Estimates from a network trained on simulations for real and hypothetical materials

We ran ML-r2SCAN+U and HSE06 on Mn4SnBi3F21 (P312) and found that its birefringence is 0.018.

When Ca3In2S9 (P2/c) is calculated with ML-DFT (r2SCAN), the birefringence is 0.137.

We ran ML-hybrid DFT (HSE06) on CaVO3 (calcium vanadium oxide) (P-1) and found that its birefringence is 0.280.

When HgIn2S4 (mercury indium sulfide) (I-4) is calculated with ML-DFT (r2SCAN), the birefringence is 0.028.

When SrLuSi3Hg3F24 (P-1) is calculated with ML-r2SCAN, of the electrons alone, at long wavelengths, the birefringence is 0.231.

We ran ML-hybrid DFT (HSE06) on Ba2CaFeAl2F14 (C2/c) and found that its birefringence is 0.009.

We ran ML-r2SCAN+U and HSE06 on NbV2O6 (niobium vanadium oxide) (C2/m) and found that its birefringence is 0.209.

When MgCuGe2O6 (C2/c) is calculated with ML-hybrid DFT (HSE06), the birefringence is 0.064.

When Ca2AcCuS4 (C2) is calculated with ML-DFT (r2SCAN), the birefringence is 0.085.

When ScNb3(AsO4)6 (R3) is calculated with ML-DFT (r2SCAN), the birefringence is 0.027.

We ran ML-HSEsol, of the electrons alone, at long wavelengths on LuMnAuS3 (lutetium manganese gold sulfide) (R3m) and found that its birefringence is 0.145.

When In2GeSe5 (Cmc21) is calculated with ML-hybrid DFT (HSE06), the birefringence is 0.241.

We ran ML-hybrid DFT (HSE06) on InSn2Cl5 (indium tin chloride) (I4/mcm) and found that its birefringence is 0.121.

When CsNa3S2 (cesium sodium sulfide) (C2/m) is calculated with ML-DFT (r2SCAN), the birefringence is 0.028.

When MgB4N4 (P-3m1) is calculated with ML-HSE06, of the electrons alone, at long wavelengths, the birefringence is 0.208.

When C3H8N2S2 (P21/m) is calculated with ML-r2SCAN and r2SCAN+rVV10, the birefringence is 0.301.

When NaLi2AsO4 (Pmn21) is calculated with ML-hybrid DFT (HSE06), the birefringence is 0.021.

When Ba9Sr3Sc4Fe8O30 (P1) is calculated with ML-HSE06, on the structure from r2SCAN+U, of the electrons alone, at long wavelengths, the birefringence is 0.032.

We ran ML-hybrid DFT (HSE06) on Li3AgMo4P2O18 (P4/nmm) and found that its birefringence is 0.133.

When Ba2MnSn6Te3S8 (Cmmm) is calculated with ML-r2SCAN+rVV10 and HSE06, the birefringence is 0.409.

We ran ML-r2SCANh, of the electrons alone, at long wavelengths on RbAs3O6(SeO3)2 (Pbcm) and found that its birefringence is 0.096.

When La2O3 (lanthanum oxide) (I41md) is calculated with ML-hybrid DFT (HSE06), the birefringence is 0.028.

When Y2Sn2Sb4Te4S5 (C2/m) is calculated with ML-r2SCAN and r2SCAN+rVV10, the birefringence is 1.074.

When Ag2CdSnSe2S2 (Fmm2) is calculated with ML-r2SCAN and r2SCAN+rVV10, the birefringence is 0.098.